These calculated values have been blurred a little, so none is exact

Within approximate hybrid DFT (HSE06), the indium–copper complex (In_Hf–Cu_i) in m-HfO2 (remark: the host may rearrange around In_Hf–Cu_i(-2)) is found to have a binding energy ((In_Hf-Cu_i)′′ from In_Hf′ + Cu_i′, positive means attraction) of 0.01 eV.